Surrogate-model predictions

1. W₂B(001) on LaCuOS(001): surrogate r²SCAN+rVV10 (remark: this method failed a lab check: work of separation) work of separation 3.1 J/m²
2. Fm-3m Cs2PbCl6(111) on Fd-3m Si(111): surrogate r²SCAN+rVV10 work of separation 1.9 J/m²
3. NbIr₃(100) on trigonal Si₃N₄(101̄0): surrogate r²SCAN+rVV10 (remark: this method failed a lab check: work of separation) work of separation 3.2 J/m²
4. Pm-3m SmRh(100) on Fd-3m Y2Ti2O7(110): surrogate r²SCAN+rVV10 (remark: this method failed a lab check: work of separation) work of separation 1.9 J/m²
5. CoSi(110) (FeSi type) covered by Na(110): surrogate r²SCAN+rVV10 (remark: this method has passed no lab check, and failed one on pairs that react) work of separation 1.5 J/m²
6. Pt₃Ge₂(100) on Nb₅Ge₃(110): surrogate r²SCAN+rVV10 work of separation 4.1 J/m²
7. BaMoO₄(001) on BaZnF₄(010): surrogate r²SCAN+rVV10 work of separation 0.6 J/m²
8. Al(100) on Ta₄AlC₃(0001): surrogate r²SCAN+rVV10 work of separation 4.1 J/m²
9. Ta₂Se(001) on MoSi₂(110): surrogate r²SCAN+rVV10 work of separation 0.8 J/m²
10. hexagonal NbN(101̄1) on Bi₄Se₃(0001): surrogate r²SCAN+rVV10 work of separation 2.5 J/m²
11. Ta-terminated Ta₂N(0001) (ε-Fe2N type) covered by Co(0001): surrogate r²SCAN+rVV10 (remark: this method has passed no lab check, and failed one on pairs that react) work of separation 5.7 J/m²
12. PdCoO₂(011̄2) on CuRhO₂(101̄4): surrogate r²SCAN+rVV10 (remark: this method failed a lab check: work of separation) work of separation 1.6 J/m²
13. Im-3m Nb(110) on Fm-3m Co2MnAl(100): surrogate r²SCAN+rVV10 work of separation 4.8 J/m²
14. Zr₂InN(101̄0) on hexagonal Co(0001): surrogate r²SCAN+rVV10 work of separation 2.3 J/m²
15. Pnma LaInO3(110) on P63/mmc WSe2(0001): surrogate r²SCAN+rVV10 work of separation 0.4 J/m²
16. P-6m2 NbN(10-11) on P-3m1 BaMg2As2(0001): surrogate r²SCAN+rVV10 (remark: this method failed a lab check: work of separation) work of separation 2.2 J/m²